Estimated by a model fitted to DFT

Task: estimate the ML-estimated HSE06 result for substitutional lithium on the aluminum site complexed with a manganese interstitial in theta-Al2O3.
Answer: pair binding energy (Fermi energy at mid-gap, positive = bound) 2.69 eV

Q: What does ML-r2SCAN give for interstitial tellurium (Te_i) diffusion in bulk 2H-MoS2 (q = +2)?
A: The migration barrier is 1.13 eV.

Task: estimate the ML-HSE06 result for substitutional rhenium on the silicon site complexed with substitutional tin on the silicon site in quartz (SiO2) (P3_221, #154).
Answer: pair binding energy (Re_Si^- + Sn_Si^- → (Re_Si-Sn_Si)^2-, positive = bound) 0.01 eV

Q: What does ML-HSE06 give for Al on Zn's site next to Be on Ga's site in InGaZnO4 (P2/m) (an ordered alloy) (remark: shallow levels aren't counted)?
A: The donor level (+/0) above Ev is 0.41 eV.

Task: estimate the ML-predicted HSE06 result for substitutional tantalum on the tin site complexed with a cobalt interstitial in rutile SnO2 (remark: shallow levels aren't counted).
Answer: transition level (4+/3+) below Ec 2.53 eV

Task: estimate the estimated HSE06 result for arsenic at a substitutional site complexed with a sodium interstitial in diamond (C) (remark: shallow levels aren't counted).
Answer: donor level (+/0) below Ec 1.25 eV

Task: estimate the ML-estimated HSE06 result for substitutional copper on the zinc site complexed with substitutional tantalum on the zinc site in ZnO (remark: shallow levels aren't counted).
Answer: double donor level (2+/+) above Ev 2.14 eV

Q: What does ML-predicted HSE06 give for substitutional phosphorus on the oxygen site complexed with a cobalt interstitial in zircon (ZrSiO4)?
A: The pair binding energy (P_O^5+ + Co_i^2+ → (P_O-Co_i)^7+, positive = bound) is -1.99 eV.

Task: estimate the ML-predicted r2SCAN result for the sulfur–vacancy pair moving on the silicon sublattice in 3C-SiC (q = -2).
Answer: migration barrier 4.42 eV

Task: estimate the ML-r2SCAN result for interstitial chlorine (Cl_i) diffusion in Si (q = -1).
Answer: migration barrier 1.21 eV

Task: estimate the ML-estimated HSE06 result for interstitial bismuth (Bi_i) diffusion in ordered zinc-blende Si0.5Ge0.5 (q = 0).
Answer: migration barrier 1.51 eV

Q: What does ML-estimated HSE06 give for substitutional barium on the zirconium site complexed with substitutional carbon on the zirconium site in monoclinic ZrO2 (P2_1/c, #14)?
A: The pair binding energy (Ba_Zr^2- + C_Zr^0 → (Ba_Zr-C_Zr)^2-, positive = bound) is 1.48 eV.